Estimates, from a fitted model

Each compound, then its ML-estimated linear expansion coefficient [10⁻⁶/K]
InOCl₀.₉₄Br₀.₀₆: 16.6
TmTeC₂: 10.2
Fe₉Cu₃Ge₇C₂: 12.9
KTm(WO₄)₂: 10.3
Lu3VTe7: 13.9
In₆SnO₁₀: 9.5
Gd₀.₉₅Ce₀.₀₅: 11.9
Mg₁.₂₂Ni₀.₇₈SnO₄: 8.3
Ni₀.₄₇Zn₀.₅₃: 14.9
Co₁.₃Rh₀.₇ (No. 221): 11.0
Mo₀.₅₉V₀.₄₁: 7.1
Mn₂AlMo: 13.0
TaB₂Rh₂C: 6.4
Co₀.₅₄Zn₀.₄₆O (No. 225): 12.4
Cu₂Zr₀.₀₁Ge₀.₉₉Se₃: 9.4
MnNO₂ (No. 194): 18.2
Ti3Si0.61Ge0.39C2: 9.3
Cr₀.₆Mn₀.₄S: 12.6
BaMn2S3: 14.3
Zr(TeO₄)₂: 4.9
Li3Al3Ge2Se8: 13.3
SiRu₃: 8.9
Er₀.₆₂Li₀.₃₈: 20.2
LiP₄GaO₁₂: 13.4
Cs3Ta8O21: 6.4
CsBi₂Nb₃O₁₁: 8.4
VN0.7Ge0.3: 9.7
MgAgBi: 20.6
ZnAgSb: 20.3
CoAu2: 16.6
Al1.036Ni0.916Pt0.0414Pd0.0046: 13.5
TiFeSO₆ (No. 163): 7.5